Machine-learning estimates, not calculations

{"compound": "monoclinic ZrO₂", "system": "cadmium-carbon pair (Cd_Zr–Cᵢ)", "method": "surrogate DFT-HSE06", "remark": "shallow levels aren't counted", "transition level above valence band (-3/-4) [eV]": 4.17}
{"compound": "monoclinic HfZrO₄", "space_group": "Pc", "system": "aluminum-scandium pair (Al_Zr–Sc_Zr), ordered alloy", "method": "ML-estimated DFT-HSE06", "remark": "shallow levels aren't counted", "transition level above valence band (0/-2) [eV]": 1.5}
{"compound": "alpha-Al₂O₃", "space_group": "R3̄c", "system": "calcium-tin pair (Ca_Al–Sn_Al)", "method": "ML-predicted DFT-HSE06", "remark": "shallow levels aren't counted", "transition level above valence band (0/-2) [eV]": 6.21}
{"compound": "β-Si3N4", "space_group": "P63/m", "system": "interstitial K next to interstitial Si", "method": "ML-estimated DFT-HSE06", "remark": "shallow levels aren't counted", "transition level above valence band (+1/0) [eV]": 3.62}
{"compound": "InGaZnO4", "space_group": "P2/m", "system": "Al on Zn's site next to P on O's site, an ordered alloy", "method": "ML-estimated DFT-HSE06", "remark": "shallow levels aren't counted", "transition level above valence band (+2/0) [eV]": 1.56}
{"compound": "baddeleyite-type HfO₂", "system": "beryllium-sulfur pair (Be_Hf–S_O)", "method": "ML-predicted DFT-HSE06", "remark": "shallow levels aren't counted", "transition level above valence band (+6/+4) [eV]": 0.66}
{"compound": "β-Ga₂O₃", "space_group": "C2/m", "system": "boron-lithium pair (B_Ga–Liᵢ)", "method": "estimated DFT-HSE06", "remark": "shallow levels aren't counted", "transition level above valence band (+2/+1) [eV]": 0.24}
{"compound": "quartz (SiO₂)", "space_group": "P3₂21", "system": "silver-boron pair (Ag_Si–B_Si)", "method": "ML-DFT-HSE06", "remark": "shallow levels aren't counted", "transition level above valence band (-3/-4) [eV]": 5.4}
{"compound": "wurtzite GaN", "space_group": "P63mc", "system": "Al on Ga's site next to Ti on Ga's site", "method": "ML-estimated DFT-HSE06", "remark": "shallow levels aren't counted", "transition level above valence band (+1/0) [eV]": 2.85}
{"compound": "3C-SiC", "space_group": "F4̄3m", "system": "beryllium-chromium pair (Be_C–Crᵢ)", "method": "surrogate DFT-HSE06", "remark": "shallow levels aren't counted", "transition level above valence band (+2/+1) [eV]": 0.68}
{"compound": "α-SnO", "space_group": "P4/nmm", "system": "beryllium-cobalt pair (Beᵢ–Coᵢ)", "method": "ML-estimated DFT-HSE06", "remark": "shallow levels aren't counted", "transition level above valence band (+3/+2) [eV]": 0.51}
{"compound": "rutile GeO2", "space_group": "P42/mnm", "system": "F on O's site next to interstitial N", "method": "surrogate DFT-HSE06", "remark": "shallow levels aren't counted", "transition level above valence band (+2/+1) [eV]": 1.41}
{"compound": "cubic Y2O3", "space_group": "Ia-3", "system": "Ti on Y's site next to a vacancy of Y", "method": "ML-predicted DFT-HSE06", "remark": "shallow levels aren't counted", "transition level above valence band (+1/-2) [eV]": 1.65}
{"compound": "AlN", "system": "arsenic-calcium pair (As_N–Ca_Al)", "method": "ML-predicted DFT-HSE06", "remark": "shallow levels aren't counted", "transition level above valence band (+4/+3) [eV]": 0.5}
{"compound": "ZnO", "system": "pair made of a chlorine dopant on an oxygen site and vanadium in an interstitial position", "method": "estimated DFT-HSE06", "remark": "shallow levels aren't counted", "transition level above valence band (+3/+2) [eV]": 1.42}
{"compound": "Si", "system": "indium-palladium pair (In_Si–Pd_Si)", "method": "estimated DFT-HSE06", "remark": "shallow levels aren't counted", "transition level above valence band (0/-1) [eV]": 0.76}
{"compound": "zinc-blende ZnS", "space_group": "F4̄3m", "system": "rhenium-vacancy pair (Re_Zn–v_Zn)", "method": "ML-predicted DFT-HSE06", "remark": "shallow levels aren't counted", "transition level above valence band (0/-1) [eV]": 1.32}
{"compound": "hexagonal BN", "system": "beryllium-hafnium pair (Be_B–Hf_B)", "method": "surrogate DFT-HSE06", "remark": "shallow levels aren't counted", "transition level above valence band (0/-1) [eV]": 4.89}
{"compound": "zinc-blende SiGe", "system": "beryllium-lithium pair (Be_Si–Li_Ge), ordered alloy", "method": "ML-DFT-HSE06", "remark": "shallow levels aren't counted", "transition level above valence band (-1/-2) [eV]": 0.45}
{"compound": "bixbyite In2O3", "space_group": "Ia-3", "system": "Be on In's site next to interstitial H", "method": "estimated DFT-HSE06", "remark": "shallow levels aren't counted", "transition level above valence band (+1/0) [eV]": 0.69}